At the ML-r2SCAN with HSE06's shift level, amorphous SiBON (32.8 at.% Si, 6.7 at.% B, 30.3 at.% O and 30.3 at.% N) (remark: a learned potential made the glass; this method failed a lab check) shows a predicted Tauc gap of 5.05 eV.
According to ML-r2SCAN with HSE06's shift, amorphous Si81Ba19 oxynitride with 56% N (remark: a learned potential made the glass; this method failed a lab check) has a predicted Tauc gap of 4.65 eV.
At the ML-r2SCAN with HSE06's shift level, amorphous HfAlYZrON (20.2 at.% Hf, 6.1 at.% Al, 5.4 at.% Y, 4.3 at.% Zr, 59.5 at.% O and 4.5 at.% N) (remark: a learned potential made the glass; this method failed a lab check) shows a predicted Tauc gap of 4.51 eV.
At the ML-r2SCAN with HSE06's shift level, amorphous Sb56As11Se14Te19 (remark: a learned potential made the glass; this method failed a lab check) shows a predicted Tauc gap of 0.37 eV.
According to ML-r2SCAN with HSE06's shift, amorphous Ta59Al31Ni10 oxide (remark: a learned potential made the glass; this method failed a lab check) has a predicted Tauc gap of 4.72 eV.
At the ML-r2SCAN with HSE06's shift level, amorphous Nb81Al19 oxide (remark: a learned potential made the glass; this method failed a lab check) shows a predicted Tauc gap of 4.23 eV.
According to ML-r2SCAN with HSE06's shift, amorphous Pb-Al-Ta-O (cation ratio Pb:Al:Ta = 77:16:7) (remark: a learned potential made the glass; this method failed a lab check) has a predicted Tauc gap of 2.90 eV.
At the ML-r2SCAN with HSE06's shift level, amorphous Ti89Cu11 oxide (remark: a learned potential made the glass; this method failed a lab check) shows a predicted Tauc gap of 3.86 eV.
According to ML-r2SCAN with HSE06's shift, amorphous calcium silicon lutetium aluminum oxide (Ca0.47Si0.26Lu0.19Al0.08O1.395) (remark: a learned potential made the glass; this method failed a lab check) has a predicted Tauc gap of 5.61 eV.
According to ML-r2SCAN with HSE06's shift, amorphous Se-S-As (36 at.% S and 7 at.% As, balance Se) (remark: a learned potential made the glass; this method failed a lab check) has a predicted Tauc gap of 1.72 eV.
According to ML-r2SCAN with HSE06's shift, amorphous tantalum phosphorus silicon oxide (Ta0.44P0.34Si0.22O2.39) (remark: a learned potential made the glass; this method failed a lab check) has a predicted Tauc gap of 4.92 eV.
At the ML-r2SCAN with HSE06's shift level, amorphous Nb79Sn21 oxynitride with 38% N (remark: a learned potential made the glass; this method failed a lab check) shows a predicted Tauc gap of 2.91 eV.
According to ML-r2SCAN with HSE06's shift, amorphous SiLaON (30.9 at.% Si, 6.3 at.% La, 45.8 at.% O and 17 at.% N) (remark: a learned potential made the glass; this method failed a lab check) has a predicted Tauc gap of 5.29 eV.
At the ML-r2SCAN with HSE06's shift level, amorphous barium hafnium titanium oxide (Ba0.55Hf0.37Ti0.08O1.45) (remark: a learned potential made the glass; this method failed a lab check) shows a predicted Tauc gap of 4.88 eV.
According to ML-r2SCAN with HSE06's shift, amorphous Hf-Si-Sc-O (cation ratio Hf:Si:Sc = 85:10:5) (remark: a learned potential made the glass; this method failed a lab check) has a predicted Tauc gap of 5.57 eV.
According to ML-r2SCAN with HSE06's shift, In-Sb-Sn glass (33 at.% Sb and 15 at.% Sn, balance In) (remark: a learned potential made the glass; this method failed a lab check) has a predicted Tauc gap of 0.30 eV.
At the ML-r2SCAN with HSE06's shift level, amorphous Al-Te (49 at.% Te, balance Al) (remark: a learned potential made the glass; this method failed a lab check) shows a predicted Tauc gap of 1.46 eV.
According to ML-r2SCAN with HSE06's shift, amorphous As-S (47 at.% S, balance As) (remark: a learned potential made the glass; this method failed a lab check) has a predicted Tauc gap of 1.70 eV.
According to ML-r2SCAN with HSE06's shift, amorphous HfLaON (20.4 at.% Hf, 16.7 at.% La, 56.5 at.% O and 6.3 at.% N) (remark: a learned potential made the glass; this method failed a lab check) has a predicted Tauc gap of 4.17 eV.
According to ML-r2SCAN with HSE06's shift, amorphous zirconium hafnium niobium oxide (Zr0.7Hf0.16Nb0.14O2.07) (remark: a learned potential made the glass; this method failed a lab check) has a predicted Tauc gap of 4.52 eV.
According to ML-r2SCAN with HSE06's shift, amorphous silicon lanthanum titanium oxide (Si0.56La0.27Ti0.17O1.865) (remark: a learned potential made the glass; this method failed a lab check) has a predicted Tauc gap of 4.63 eV.
At the ML-r2SCAN with HSE06's shift level, amorphous Al-Ti-Ta-O (cation ratio Al:Ti:Ta = 79:14:7) (remark: a learned potential made the glass; this method failed a lab check) shows a predicted Tauc gap of 4.38 eV.
At the ML-r2SCAN with HSE06's shift level, amorphous As65Sr21Al14 oxynitride with 5% N (remark: a learned potential made the glass; this method failed a lab check) shows a predicted Tauc gap of 4.46 eV.
At the ML-r2SCAN with HSE06's shift level, amorphous Se93Te7 oxynitride with 62% N (remark: a learned potential made the glass; this method failed a lab check) shows a predicted Tauc gap of 2.73 eV.
At the ML-r2SCAN with HSE06's shift level, amorphous Se-Te-Si (27 at.% Te and 3 at.% Si, balance Se) (remark: a learned potential made the glass; this method failed a lab check) shows a predicted Tauc gap of 0.96 eV.
At the ML-r2SCAN with HSE06's shift level, amorphous (La0.43Al0.37Y0.2)2O3 (remark: a learned potential made the glass; this method failed a lab check) shows a predicted Tauc gap of 5.53 eV.
According to ML-r2SCAN with HSE06's shift, amorphous Hf-Sc-Si-O (cation ratio Hf:Sc:Si = 77:14:9) (remark: a learned potential made the glass; this method failed a lab check) has a predicted Tauc gap of 5.56 eV.
At the ML-r2SCAN with HSE06's shift level, amorphous aluminum titanium oxide (Al0.65Ti0.35O1.675) (remark: a learned potential made the glass; this method failed a lab check) shows a predicted Tauc gap of 4.28 eV.
According to ML-r2SCAN with HSE06's shift, amorphous Sn-Ge-S (29 at.% Ge and 25 at.% S, balance Sn) (remark: a learned potential made the glass; this method failed a lab check) has a predicted Tauc gap of 0.27 eV.
According to ML-r2SCAN with HSE06's shift, amorphous Se-Ga-S (13 at.% Ga and 12 at.% S, balance Se) (remark: a learned potential made the glass; this method failed a lab check) has a predicted Tauc gap of 1.36 eV.
According to ML-r2SCAN with HSE06's shift, amorphous (Zr0.69Si0.31)O2 (remark: a learned potential made the glass; this method failed a lab check) has a predicted Tauc gap of 5.33 eV.
According to ML-r2SCAN with HSE06's shift, amorphous Ti32Se51In17 (remark: a learned potential made the glass; this method failed a lab check) has a predicted Tauc gap of 1.74 eV.